Values estimated by a neural network for real and hypothetical materials (not first-principles results)

## NiTe2 contact to 1L PtS2
ML-r²SCAN+rVV10 with HSE06 band edges results
remark: this method failed a lab check
n-SBH: 0.68 eV

## TiN(100) contact to 1L InSe
ML-r²SCAN+rVV10 with HSE06 band edges results
remark: this method failed a lab check
n-SBH: -0.11 eV

## ZrSiSe contact to 1L PbI2
ML-r²SCAN+rVV10 with HSE06 band edges results
remark: this method failed a lab check
n-SBH: 0.70 eV

## Rh(111) contact to 1L WS2
ML-r²SCAN+rVV10 with HSE06 band edges results
remark: this method failed a lab check
n-SBH: 0.94 eV

## Sn(101) contact to 1L GaTe
ML-r²SCAN+rVV10 with HSE06 band edges results
remark: this method failed a lab check
n-SBH: 0.62 eV

## Pd(110) contact to 1L antimonene
ML-r²SCAN+rVV10 with HSE06 band edges results
remark: this method failed a lab check
n-SBH: 1.03 eV

## monolayer BiOI on Ca2N
ML-r²SCAN+rVV10 with HSE06 band edges results
remark: this method failed a lab check
n-SBH: -0.73 eV

## RhTe2 contact to 1L Bi2Te3
ML-r²SCAN+rVV10 with HSE06 band edges results
remark: this method failed a lab check
n-SBH: -0.23 eV